# Predictions of a model fitted to DFT for known or invented materials

AgInSe2 [I-42d], Ag migration by the interstitial mechanism, charge: 1, path: the easiest
functional: ML-r2SCAN+rVV10 on a learned potential's paths
E_mig: 0.04 eV

Cs₂PtCl₄ (cesium tetrachloroplatinate) [P4/mmm], Cl diffusing interstitially, ion charge: -1, path: the easiest
functional: ML-HSE06 on a learned potential's paths
E_mig: 0.72 eV

ZnSc₂O₄ [Imma], Zn diffusing interstitially, ion charge: 2, path: the easiest
functional: ML-HSE06 on a learned potential's paths
E_mig: 0.31 eV

SrAgSbOSe₂ [P2₁/m], vacancy-mediated Ag self-diffusion, ion charge: 1, path: the easiest
functional: ML-r2SCAN on a learned potential's paths
E_mig: 0.19 eV

Ti₅P₂N₃ [R-3m], vacancy-mediated Ti self-diffusion, path: the easiest
functional: ML-r2SCAN on a learned potential's paths
E_mig: 2.73 eV

Zn₂TiO₄ (zinc orthotitanate) [R-3], vacancy-mediated Zn self-diffusion, ion charge: 2, path: the easiest
functional: ML-HSE06 on a learned potential's paths
E_mig: 0.66 eV

Ba4HfTiSe6S2 [P-1], Se migration by the interstitial mechanism, charge: 1, path: the easiest
functional: ML-HSE06 on a learned potential's paths
E_mig: 0.39 eV

Ba₂SrLa₄Gd₂O₁₂ [C2/m], vacancy-mediated O self-diffusion, ion charge: -2, path: the easiest
functional: ML-r2SCAN on a learned potential's paths
E_mig: 0.60 eV

Ca₅(BO₃)₃Br [P1], vacancy-mediated Ca self-diffusion, ion charge: 2, path: the easiest
functional: ML-r2SCAN on a learned potential's paths
E_mig: 1.01 eV

TlSbSeS [P2₁/m], S diffusing interstitially, path: the easiest
functional: ML-HSE06 on a learned potential's paths
E_mig: 0.48 eV

Ta₂Se [P4/nmm], vacancy-mediated Se self-diffusion, path: the easiest
functional: ML-r2SCAN+rVV10 on a learned potential's paths
E_mig: 1.63 eV

Ta21Cu5Au8 [Fm-3m], Ta migration by the interstitial mechanism, path: the easiest
functional: ML-r2SCAN on a learned potential's paths
E_mig: 0.74 eV